Machine-learning estimates, not calculations

Hafnium-site titanium next to hafnium-site tantalum in orthorhombic HfO2 (hafnium oxide) in Pca21, no. 29 was studied in ML-HSE06, where its binding energy E_b ((Ta_Hf–Ti_Hf)⁻⁶ formed from Ta_Hf⁻⁴ + Ti_Hf⁻², positive = bound) equals -0.87 eV.
Within surrogate HSE06, tin-site germanium next to tin-site beryllium in cassiterite (tin dioxide) is found to have a binding energy E_b ((Be_Sn–Ge_Sn)⁰ formed from Be_Sn⁰ + Ge_Sn⁰, positive = bound) of 0.37 eV.
Cl on O's site next to interstitial H in rutile TiO2 in P42/mnm was studied in ML-predicted HSE06 (remark: shallow levels aren't counted), where its (+2/+1) thermodynamic transition level above the valence band edge equals 3.27 eV.
Silicon-site zirconium next to silicon-site arsenic in β-silicon nitride was studied in ML-HSE06, where its binding energy E_b ((As_Si–Zr_Si)⁻² formed from As_Si⁻¹ + Zr_Si⁻¹, positive = bound) equals 0.39 eV.
Within surrogate HSE06, Ag on Al's site next to Mg on Al's site in wurtzite AlN in P63mc is found to have a binding energy E_b ((Ag_Al–Mg_Al)⁰ formed from Ag_Al⁰ + Mg_Al⁰, positive = bound) of 0.43 eV.
Within ML-estimated HSE06, Zn on Ga's site next to interstitial Cr in β-Ga2O3 in C2/m (remark: shallow levels aren't counted) is found to have a (+2/+1) thermodynamic transition level below the conduction band edge of 2.32 eV.
Within surrogate HSE06, a vacancy of P next to interstitial Na in zinc-blende GaP in F-43m is found to have a binding energy E_b ((V_P–Na_i)⁻² formed from V_P⁻³ + Na_i⁺¹, positive = bound) of 1.8 eV.
Within ML-predicted HSE06, a nitrogen interstitial next to a lithium interstitial in alpha-quartz silica (remark: shallow levels aren't counted) is found to have a (0/-2) thermodynamic transition level below the conduction band edge of 0.11 eV.
Lanthanum-site silicon next to lanthanum-site barium in hexagonal lanthanum oxide was studied in ML-HSE06, where its binding energy E_b ((Ba_La–Si_La)⁻² formed from Ba_La⁻¹ + Si_La⁻¹, positive = bound) equals 0.18 eV.
Diffusion of interstitial antimony in tetragonal GeO2 (germanium dioxide) in P42/mnm, no. 136 (rutile, q=+5) was studied in ML-estimated HSE06, where its migration barrier equals 2.1 eV.
Within estimated HSE06, a nitrogen-site vacancy next to gallium-site yttrium in GaN (gallium nitride) is found to have a binding energy E_b (E_F at midgap, positive = bound) of 0.46 eV.
B on Si's site next to Fe on Hf's site in HfSiO4 in I41/amd was studied in ML-estimated HSE06 (remark: shallow levels aren't counted), where its (+2/+1) thermodynamic transition level above the valence band edge equals 0.17 eV.
A nickel interstitial next to a hydrogen interstitial in alpha-alumina in R-3c, no. 167 was studied in estimated HSE06, where its binding energy E_b ((H_i–Ni_i)⁺² formed from H_i⁺¹ + Ni_i⁺¹, positive = bound) equals -0.21 eV.
A chromium interstitial next to carbon-site chlorine in 3C-silicon carbide in F-43m, no. 216 was studied in ML-predicted HSE06 (remark: shallow levels aren't counted), where its (+3/+2) thermodynamic transition level above the valence band edge equals 1.17 eV.
Within ML-estimated HSE06, Co migration by the interstitial mechanism in InGaAs2 in P-4m2 (ordered zinc-blende, charge +2) is found to have a migration barrier of 0.56 eV.
Diffusion of interstitial chromium in cubic BAs (boron arsenide) in F-43m, no. 216 (zinc-blende, q=0) was studied in ML-HSE06, where its migration barrier equals 2.29 eV.
Boron-site rhenium next to boron-site sodium in hexagonal boron nitride was studied in ML-estimated HSE06, where its binding energy E_b ((Na_B–Re_B)⁰ formed from Na_B⁻¹ + Re_B⁺¹, positive = bound) equals 3.42 eV.
Pt on Si's site next to interstitial Ni in diamond cubic Si in Fd-3m was studied in estimated HSE06 (remark: shallow levels aren't counted), where its (0/-1) thermodynamic transition level above the valence band edge equals 0.82 eV.
Within estimated HSE06, magnesium-site hafnium next to magnesium-site aluminum in MgO (magnesium oxide) is found to have a binding energy E_b (E_F at midgap, positive = bound) of -0.7 eV.
Al on Ga's site next to P on O's site in InGaZnO4 in P2/m (an ordered alloy) was studied in ML-estimated HSE06, where its binding energy E_b ((Al_Ga–P_O)⁺⁵ formed from Al_Ga⁰ + P_O⁺⁵, positive = bound) equals 0.16 eV.
A zirconium-site vacancy next to zirconium-site magnesium in monoclinic zirconia was studied in ML-predicted HSE06, where its binding energy E_b ((Mg_Zr–V_Zr)⁻⁴ formed from Mg_Zr⁻² + V_Zr⁻², positive = bound) equals 0.16 eV.
A chlorine interstitial next to sulfur-site phosphorus in molybdenite (molybdenum disulfide) in P63/mmc, no. 194 was studied in ML-predicted HSE06, where its binding energy E_b ((P_S–Cl_i)⁰ formed from P_S⁻¹ + Cl_i⁺¹, positive = bound) equals 1.1 eV.
A nitrogen interstitial next to silicon-site carbon in zinc-blende SiGe in F-43m, no. 216 (modeled as an ordered alloy) was studied in ML-HSE06, where its binding energy E_b (E_F at the CBM, positive = bound) equals 0.74 eV.
Within ML-estimated r2SCAN, Ni migration by the interstitial mechanism in SrTiO3 in I4/mcm (tetragonal, charge +2) is found to have a migration barrier of 1.81 eV.